# ML estimates for real and hypothetical materials (not first-principles results)

With ML-r2SCAN with HSE06 band edges, we obtain for ZrPt3 on BAs(001) (remark: this method failed a lab check) a barrier height ΦBn of 1.3 eV.
With ML-hybrid DFT (HSE06), we obtain for K₄SrCl₆ (P-31c) a predicted band gap of 6.6 eV.
With ML-r2SCAN+rVV10 with HSE06 band edges, we obtain for CdZnTe₂(001) [zincblende (100)] grown on SrTiO₃(100) a valence band step from SrTiO₃ to CdZnTe₂ of 2.5 eV.
With ML-DFT (r2SCAN), we obtain for amorphous Al35Zr6Te41S18 (remark: a learned potential made the glass) a static dielectric constant of 13.
With ML-r2SCAN+rVV10 with HSE06 band edges, we obtain for W(110) on a LaAlO₃(10−10) (rhombohedral perovskite type) substrate a barrier height ΦBn of 1.6 eV.
With ML-DFT (r2SCAN), we obtain for Zr₄CN₃ (R-3m) a G-modulus of 168 GPa.
With ML-r2SCAN+rVV10, we obtain for amorphous Zr72Si28 oxynitride with 44% N (remark: a learned potential made the glass) a material density of 4.9 g/cc.
With ML-HSE06 + SOC, we obtain for the Ga₀.₉₃₇₅In₀.₀₆₂₅Sb/AlSb₀.₃₁₂₅As₀.₆₈₇₅ heterojunction, (001) orientation, at the in-plane lattice constant of GaSb (remark: this method failed a lab check) a valence band step from AlAs₀.₆₈₇₅Sb₀.₃₁₂₅ to In₀.₀₆₂₅Ga₀.₉₃₇₅Sb of 0.6 eV.
With ML-r2SCAN+rVV10, we obtain for KNaZnS2 (C2/c) an electron effective mass of 0.3 mₑ.
Calculations on PbTi₃O₈ (Ia-3) with ML-hybrid DFT (HSE06) yield an electronic contribution to the dielectric constant of 6.2.
With ML-r2SCAN+rVV10, we obtain for the (031) surface plane of Ba₂Ge₃Si (Imm2) a surface energy of 0.6 J/m².
With ML-HSE06 with spin-orbit coupling where it matters, over all directions, we obtain for Ba₄Ag₈GeC₃O₁₆ (Fdd2) an electron effective mass of 0.6 mₑ.
Calculations on CrAu₂BiSn (P3m1) with ML-r2SCAN+rVV10 yield a predicted band gap of 0.0 eV.
Calculations on amorphous Si50Al40B10 oxynitride with 33% N with ML-r2SCAN+rVV10 (remark: a learned potential made the glass) yield a material density of 2.8 g/cc.
Calculations on the (110) surface plane of Nb₅Ge₄P₄ (I4/m) with ML-DFT (r2SCAN) yield a surface energy of 1.3 J/m².
With ML-DFT (r2SCAN), we obtain for a-Si₃₃.₇Zr₁.₄O₅₄.₅N₁₀.₄ (remark: a learned potential made the glass) a static dielectric constant of 4.8.